All values below are estimates from a machine-learned model of what the named method would give, not calculations or measurements. Some random noise has been added.

The binding energy (separated minus paired, all defects neutral) obtained with ML-HSE06 for the Cu interstitial immediately neighbouring the P_Mg substitutional defect in MgO is 3.86 eV.
At the ML-HSE06 level, the association energy (energy released on pairing, with all species neutral) for C on the As sublattice and the B_i defect on neighbouring sites in AlAs is about 4.28 eV.
Evaluating the complex binding energy (sum of the two neutral formation energies minus that of the neutral pair) for Mn at an interstitial site directly beside substitutional Re on the Ge site in SiGe, ordered as zinc blende (the real alloy is random) with ML-HSE06 gives about 1.9 eV.
As for the 1NN complex of one Pt atom in place of a host Ge atom with the N_Si substitutional defect in SiGe, the association energy (energy released on pairing, with all species neutral) with ML-HSE06 comes out at 1.2 eV.
[ML-HSE06] The neutral complex binding energy for interstitial Mn paired with C at an interstitial site at nearest-neighbour distance in wurtzite ZnO is about 3.3 eV.
[ML-r2SCAN] The bulk-to-interface transfer energy (dopant energy at the best interface site minus that in the semiconductor) for an interface between Sn and Si(111) containing an interstitial W atom (remark: an idealized interface) is -1.5 eV.
The ML-HSE06 prediction for the complex binding energy (sum of the two neutral formation energies minus that of the neutral pair) of the 1NN complex of the Pt_W substitutional defect with the Li adatom in monolayer WSe2 is 1.6 eV.
The entry for a pair of adjacent defects in SiGe (F-43m) comprising a single N atom replacing Si and the Pt-on-Ge substitution records the ML-HSE06 pair binding energy (energy of the isolated neutral defects minus that of the neutral pair) as 1.6 eV.
The ML-r2SCAN value of the segregation energy (minimum dopant energy over interface sites minus its energy within the semiconductor) for interstitial Ni sitting between the ReSi film and the Si(111) surface (remark: an idealized interface) is -1.4 eV.
System: the first-neighbour pair formed by the Li interstitial and a substitutional Pt atom in germanium (remark: all defects neutral); functional: ML-HSE06; pair binding energy: 1.19 eV.
The segregation energy per dopant atom obtained with ML-r2SCAN for one S atom in place of a host Si atom at the interface that Si(001) forms with HfNi2Si2 (remark: an idealized interface) is about -1.42 eV.
Property: interfacial segregation energy; system: Cu at an interstitial site at the buried interface of amorphous Y0.6B0.4O1.5-covered Si(001) (remark: an idealized interface; a learned potential made the glass); ML-r2SCAN value: 0.44 eV.
According to ML-HSE06, the neutral-state binding energy for a pair of adjacent defects in HfSiO4 comprising Sb on the Hf sublattice and S occupying one O site equals 0.77 eV.
For reference, the ML-r2SCAN+rVV10 impurity-modified work of separation for an overlayer of Pt(001) on SrF2(111) (fluorite structure) with O at 0.20 monolayer coverage at the buried interface (remark: this method failed a lab check: a work of adhesion's change between two substrates) is 0.63 J/m².
Result for the 1NN complex of B at an interstitial site with the Nb_Zr substitutional defect in monoclinic ZrO2, ML-HSE06 level, association energy (energy released on pairing, with all species neutral): about 0.5 eV.
Using ML-r2SCAN, we find that the segregation energy per dopant atom for an interface between PtGe2 and Si(001) containing an extra Cr atom between lattice sites (remark: an idealized interface) is about -1.22 eV.
